{"formula": "PrOBr", "sg": "P4/nmm", "case": "Zr_Pr, in the growth that favours it most", "xc": "ML-r2SCAN+rVV10 with HSE06 band edges", "remark": "further charges may be stable", "defect formation energy at mid-gap [eV]": -0.30}
{"formula": "Zr2Ga deposited on Si(110)", "xc": "ML-r2SCAN with HSE06 band edges", "remark": "this method failed a lab check", "Schottky barrier height for electrons [eV]": 0.31}
{"formula": "Y3TlV4Cl6F18", "sg": "P-1", "xc": "ML-r2SCAN+U and HSE06", "static k value": 8.2}
{"formula": "film of antiferroelectric PbZrO3(001) on monoclinic AlNbO4(001)", "xc": "ML-r2SCAN+rVV10 with HSE06 band edges", "VBO (PbZrO3 − AlNbO4) [eV]": 1.29}
{"formula": "Y3Cu2Ga9", "sg": "Immm", "xc": "ML-r²SCAN", "plasma frequency [eV]": 3.96}
{"formula": "Sc3MnCo2(011) surface", "sg": "Pmma", "xc": "ML-r²SCAN", "E_vac − EF [eV]": 3.18}
{"formula": "ThAs2O7", "sg": "Cmcm", "case": "(010) surface", "xc": "ML-r²SCAN", "ionization potential [eV]": 8.18}
{"formula": "1L HfS2/Rh(110) interface", "xc": "ML-r2SCAN+rVV10", "ideal work of separation (unrelaxed) [J/m^2]": 2.09}
{"formula": "Y0.4Hf0.28Zr0.17Si0.15O1.8 glass", "xc": "ML-r2SCAN+rVV10", "remark": "a learned potential made the glass", "per-atom formation energy [eV atom⁻¹]": -3.68}
{"formula": "In0.25Al0.375Ga0.375Sb/CdTe on InAs(110)", "xc": "ML-HSE06 with spin–orbit coupling", "remark": "this method failed a lab check", "VBO (In0.25Al0.375Ga0.375Sb − CdTe) [eV]": 0.48}
{"formula": "Cr2Si2O7", "sg": "P-1", "case": "(010) surface", "xc": "ML-r²SCAN", "ionization potential [eV]": 6.15}
{"formula": "HfTiSnC", "sg": "P-3m1", "xc": "ML-HSE", "estimated energy gap [eV]": 0.00}
{"formula": "WN deposited on AlAs(110)", "xc": "ML-r²SCAN", "γ_int [J/m^2]": -1.11}
{"formula": "Ca3Ga2Ge3(021) surface", "sg": "Pnma", "xc": "ML-RPBE", "RPBE ΔE_ads(*C) [eV]": 3.18}
{"formula": "Mn5Ru", "sg": "C2/m", "xc": "ML-r²SCAN", "estimated energy gap [eV]": 0.00}
{"formula": "Nb8Sn2GeC3N2", "sg": "P4/mmm", "xc": "ML-r²SCAN", "incompressibility [GPa]": 195}
{"formula": "Fe2CrV3O12", "sg": "P-1", "xc": "ML-r2SCAN+U", "incompressibility [GPa]": 122}
{"formula": "In0.4375Al0.5625As0.375Sb0.625/AlAs0.375Sb0.625 on In0.625Al0.375As(001)", "xc": "ML-HSE06 with spin–orbit coupling", "remark": "this method failed a lab check", "VBO (In0.4375Al0.5625As0.375Sb0.625 − AlAs0.375Sb0.625) [eV]": 0.34}
{"formula": "Ca2Ag3Zn(11-1) surface", "sg": "Cm", "xc": "ML-r²SCAN", "E_vac − EF [eV]": 2.99}
{"formula": "amorphous Ta41Bi32Nb27 oxide", "xc": "ML-r²SCAN", "remark": "a learned potential made the glass", "static dielectric constant ε0": 24.0}
{"formula": "Sr2AgF8(010) surface", "sg": "C2/m", "case": "from the bulk band edges", "xc": "ML-r²SCAN", "ionization potential [eV]": 7.88}
{"formula": "CaK7S8Te16", "sg": "P2/m", "xc": "ML-r2SCAN+rVV10", "elastic shear modulus [GPa]": 8.2}
{"formula": "PtPb4 deposited on c-BN(001)", "xc": "ML-r²SCAN", "γ_int [J/m^2]": 4.92}
{"formula": "Si0.47Na0.44Ca0.09O1.25 glass", "xc": "ML-r²SCAN", "remark": "a learned potential made the glass", "static dielectric constant ε0": 6.56}